Output of a DFT surrogate (not calculations)

Within ML-r2SCAN+rVV10 with HSE06 band edges, the HfGeO4(112)–In(101) interface is found to have an electron injection barrier of 2.71 eV. amorphous Si82Ta18 oxynitride with 7% N was studied in ML-DFT-r2SCAN (remark: a learned potential made the glass), where its formation energy per atom equals -2.75 eV/atom. V_Ti⁰ in TiPtSn (Pnma, #62) (Ti-rich) was studied in ML-DFT-r2SCAN, where its energy of formation equals 1.92 eV. TlInThCl6 (P-31c, #163) (carriers: holes) was studied in ML-HSE06 with spin-orbit coupling where it matters, averaged at 300 K, over all directions, where its avg. m_h* at the HSE06 level equals 1.81 m0. C6H2N2S2 (P-1, #2) was studied in ML-r2SCAN+rVV10, where its G-modulus equals 6.2 GPa. ordered Ta0.5Nb0.5MoSN (P3m1, #156) was studied in ML-DFT-r2SCAN, where its electron-phonon resistivity at 300 K equals 60 uOhm cm. a ferroelectric orthorhombic ZrO2(100)/cubic BeSe(110) heterostructure was studied in ML-r2SCAN+rVV10 with HSE06 band edges, where its valence band lineup (ZrO2 measured from BeSe) equals -3.13 eV. Within ML-r2SCAN with HSE06's shift, amorphous As7Si53S27Te13 (remark: a learned potential made the glass; this method failed a lab check) is found to have a predicted Tauc gap of 1.50 eV.